Estimated by a model fitted to DFT

compound; method; remark; work of separation [J/m^2]
tetragonal Ba2ZrO4(001) with a bcc Nb(110) overlayer; estimated r²SCAN+rVV10; this method failed a lab check: work of separation; 1.05
orthorhombic TiGe2(001) with a tetragonal MoSi2(101) overlayer; estimated r²SCAN+rVV10; -; 2.86
trigonal BeF2(10-10) with an orthorhombic CoB(001) overlayer; estimated r²SCAN+rVV10; this method failed a lab check: work of separation; 0.9
hexagonal Ti(0001) with a cubic Mo3Si(110) overlayer; estimated r²SCAN+rVV10; -; 5.22
hexagonal BaAgP(10-10) with a cubic Li3Sb(100) overlayer; estimated r²SCAN+rVV10; -; 0.8
orthorhombic TiSi(210) with a L12 Ni3Si(100) overlayer; estimated r²SCAN+rVV10; -; 4.69
C15 NdPt2(110) with a L12 NbRh3(110) overlayer; estimated r²SCAN+rVV10; -; 4.37
tetragonal TiAl3(001) with a tetragonal Hf5Te4(110) overlayer; estimated r²SCAN+rVV10; -; 1.95